crystal  space group  method  remark  result
monoclinic Cd2 Ce4 K1 Mn1 O14 Pt2  Cm  ML-r2SCAN+U  -  ΔE_f -2.43 eV atom⁻¹
LaAl0.25Sc0.75O3–YLuO3 heterointerface, pseudomorphic on PbSnO3(001)  -  an ML model of a dielectric-dependent hybrid + SOC  this method failed a lab check  CBM of YLuO3 relative to LaAl0.25Sc0.75O3 0.42 eV